Surrogate-model predictions

ML-HSE06 gives Mg on Y's site next to interstitial C in cubic Y2O3 (Ia-3) a binding energy (positive if they attract) (between neutral defects) of 3.1 eV.

estimated HSE06 predicts that a complex of fluorine in place of one oxygen atom and sulfur on the oxygen site in α-quartz SiO2 has a fixed-charge binding energy for F_O(-1) + S_O(0) → F_O–S_O(-1) of 0.72 eV.

ML-HSE06 predicts that a single La atom replacing Zn with one B atom in place of a host Zn atom as its nearest neighbour in zinc-blende ZnS (F-43m) has a charge-neutral pair binding energy of 1.23 eV.

ML-HSE06 gives the K_i-Ni_i pair in 4H-SiC a binding energy, neutral complex from neutral partners of 1 eV.

estimated HSE06 predicts that a complex of substitutional carbon on the sulfur sublattice and yttrium substituting for tungsten in tungstenite (WS2) (P63/mmc) has a pair binding energy at total charge 0 of 0.92 eV.

surrogate HSE06 predicts that a Co interstitial next to a Mn_i interstitial in C (Fd-3m) has a pair binding energy at total charge +2 of -0.05 eV.

ML-predicted HSE06 predicts that the nearest-neighbour pair of a single Ga atom replacing Al and Mn occupying one Al site in wurtzite AlN has a binding energy for Ga_Al(0) + Mn_Al(+2) → Ga_Al–Mn_Al(+2) of -0.01 eV.

ML-predicted HSE06 gives a Be atom occupying a Ge site next to interstitial Li in Ge-I a binding energy (positive if they attract) (Be_Ge(-2) + Li_i(+1) → Be_Ge–Li_i(-1)) of 0.65 eV.

ML-predicted HSE06 predicts that the Li_B substitutional defect with one Cu atom in an interstitial position as its nearest neighbour in h-BN (P63/mmc) has a binding energy (attraction positive) for Li_B(0) + Cu_i(+1) → Li_B–Cu_i(+1) of 3.23 eV.

ML-predicted HSE06 predicts that a complex of Re replacing a Cu atom and a Li_i interstitial in cuprite Cu2O has a binding energy (positive if they attract) (Re_Cu(0) + Li_i(0) → Re_Cu–Li_i(0)) of 0.24 eV.

estimated HSE06 predicts that S on O's site next to a vacancy of In in cubic In2O3 has a neutral complex dissociation energy of 3.33 eV.

ML-predicted HSE06 gives substitutional Lu on the Ti sublattice next to a missing O atom in rutile TiO2 a charge-conserving binding energy for Lu_Ti(0) + v_O(+2) → Lu_Ti–v_O(+2) of 0.1 eV.

ML-estimated HSE06 predicts that the 1NN complex of Ag substituting for Hf with Y on the Hf sublattice in HfO2 (Pca21) has a binding energy associated with Ag_Hf(-2) + Y_Hf(-1) → Ag_Hf–Y_Hf(-3) of -0.15 eV.

estimated HSE06 predicts that Fe in place of one Al atom paired with Ti at an Al site in α-Al2O3 has a pair binding energy (Fe_Al(+1) + Ti_Al(+1) → Fe_Al–Ti_Al(+2)) of -0.31 eV.

ML-estimated HSE06 predicts that the Cd_Ga-Ta_Ga pair in α-GaN has a stabilization energy of the pair in Cd_Ga(-1) + Ta_Ga(+1) → Cd_Ga–Ta_Ga(0) of 0.69 eV.

ML-estimated HSE06 gives Pt on Si's site next to interstitial Be in diamond cubic Si a binding energy (positive if they attract) (Fermi level at the valence band's top) of 0.28 eV.

surrogate HSE06 gives a nearest-neighbor pair of W substituting for In and a Mo atom occupying an In site in zinc-blende InP (F-43m) a binding energy (positive if they attract) (Mo_In(+1) + W_In(+2) → Mo_In–W_In(+3)) of -0.23 eV.

ML-HSE06 gives a vacancy of Hf next to interstitial Co in Hf0.5Zr0.5O2 in hafnia's polar orthorhombic form, with Hf and Zr in alternate (001) planes a binding energy (positive if they attract) (v_Hf(-4) + Co_i(+1) → v_Hf–Co_i(-3)) of 2.31 eV.

ML-HSE06 predicts that the S_O-Cr_i pair in beta-Ga2O3 (C2/m) has a binding energy (Fermi level at mid-gap) of 0.03 eV.

ML-predicted HSE06 gives Cu on Ga's site next to Li on Ga's site in zinc-blende GaAs a binding energy in the neutral charge state of 0.44 eV.

surrogate HSE06 predicts that a nearest-neighbor pair of interstitial K and the Zr vacancy in monoclinic ZrO2 has a binding energy with the Fermi level at the conduction band's bottom of 2.67 eV.

ML-estimated HSE06 predicts that the Co_i defect as a nearest neighbour of a single Li interstitial in wurtzite ZnO (P63mc) has a charge-neutral pair binding energy of -0.4 eV.

ML-HSE06 predicts that Sb on Al's site next to Sr on La's site in rhombohedral LaAlO3 has a binding energy associated with Sb_Al(+2) + Sr_La(-1) → Sb_Al–Sr_La(+1) of 0.35 eV.

ML-HSE06 predicts that substitutional F on the Si site as a nearest neighbour of one C atom in place of a host Si atom in zinc-blende SiGe (an ordered alloy) has a binding energy of the pair in charge state +3 of 0.32 eV.

estimated HSE06 gives interstitial Be beside substitutional Ca on the Sn sublattice in rutile SnO2 a neutral-state association energy of 6.15 eV.

surrogate HSE06 predicts that an interstitial Cu atom in the first coordination shell of one O atom in place of a host P atom in zinc-blende GaP has a reaction energy gain for O_P(-1) + Cu_i(+1) → O_P–Cu_i(0) of 1.26 eV.

estimated HSE06 predicts that the first-neighbour pair formed by the F-on-Te substitution and a single P atom replacing Cd in zinc-blende CdTe has a binding energy (positive if they attract) (between neutral defects) of 1.35 eV.

estimated HSE06 gives Mg at a site normally held by Si paired with La occupying one Si site at nearest-neighbour distance in orthorhombic Si2N2O a fixed-charge binding energy (q = 0) of 1.62 eV.